Formula  Symmetry  System  Method  Remark  Result
CaYIrGe2  C2/m  -  ML-r²SCAN  -  estimated E_g 0.00 eV
amorphous La97Zr3 oxide  -  -  ML-r²SCAN+rVV10  a learned potential made the glass  Young's modulus 76 GPa
a-(In2O3)0.5(Ga2O3)0.5  -  -  ML-r²SCAN+rVV10  a learned potential made the glass  Young's modulus 113 GPa
orthorhombic CuNNi3  Cmcm  -  ML-r²SCAN  -  estimated E_g 0.00 eV
monoclinic AgCdInSe3  Cm  Se-site Br  ML-HSE06  further charges may be stable  E(1-/0) - E_VBM 1.02 eV
monoclinic C10H8N6  P21  -  ML-HSE06  -  electronic contribution to the dielectric constant 2.98
NaCl-type SbTh  -  -  ML-PBEsol + SOC  -  resistivity ρ at 300 K 18.2 μΩ cm
monoclinic Ag6MgNi3O12Pt2  C2/m  -  ML-r²SCAN+U  -  formation energy per atom -0.86 eV/atom
Pnma BaH2(100) on F-43m AlAs(100), fit 2  -  -  ML-r²SCAN+rVV10  this method failed a lab check  interfacial work of separation 1.62 J/m^2
monoclinic Fe8O18Ti3  Cm  -  ML-r²SCAN+U  -  G 63 GPa
La2ZnO4  C2/m  -  ML-HSE06  -  estimated E_g 4.42 eV
monoclinic F7LaSi  P21/c  -  ML-r²SCAN  -  total (electronic + ionic) dielectric constant 6.8